Estimates, from a fitted model

For each compound: ML-estimated volume per atom [Å³]; ML-estimated formation enthalpy [eV per atom]; ML-estimated Debye temperature Θ_D [kelvin]; ML-estimated melting point [K]
orthorhombic SbTeSe₂Br₆ (P2₁2₁2₁) 33 -0.42 125 473
Cs₀.₇₅Na₀.₂₅O₂ 21 -0.96 164 699
As₃CCl₇N₄ 23 -0.17 164 299
Hf₂K₄Si₃O₁₂ 13.9 -3.16 488 1962
W₄Mo₄Na₂O₂₅ 13.9 -2.07 336 1167
Co₂KP₂O₇ 13.4 -2.20 403 1306
MoErO₄Br 17.3 -2.59 272 1530
Br₅CrCs₂ 36 -1.59 120 894
monoclinic MoMn₂SO₇ (P2₁/c) 13.8 -1.90 335 1124
Co₃SrKCl₁₂ 25 -1.41 185 619
AgZrRbSe₃ 27 -1.22 179 1232
BaFe2H4O2F8 11.5 -2.34 340 748
TiN₀.₄O₀.₆ 9.9 -2.40 647 2490
In2Ge6O (C2/m) 21 -0.26 246 760
CeLaGa 30 -0.49 176 1253
KPSO₂ 20 -1.96 240 664
Ga₂Na₇ClO₂ 19.7 -1.14 338 981
Cu₆Mg₃Sm₂Si₈O₂₈ 11.2 -2.66 572 1648
Cs2In2GeO6 18.0 -1.92 264 1476
Bi₇CuTlHfTe₆ 32 -0.27 150 866
PbW₂O₇ 13.8 -1.99 280 1268
Zn₀.₉₇Ba₀.₀₃O 12.3 -1.83 412 2043
Sn₅K₃Br₃F₁₀ 22 -2.24 185 633
NiY₂S₄ 20 -1.80 314 1683
orthorhombic BiNa₂Sb₂ (Immm) 31 -0.30 153 680
SrSn₀.₆₃Zr₀.₃₇O₃ 13.5 -3.00 505 2472
CuS₂SiO₇ 12.1 -1.67 426 802
In6B5O15F3 11.0 -2.38 448 1713
EuNaO₈Os₂ 12.7 -1.78 334 1252
Mo₃Cl₄O₇ 19.1 -1.62 222 559
Nd₂LiAg₃S₅ 21 -1.35 248 1317
K₂CsTbP₂O₈ 15.8 -2.93 350 1546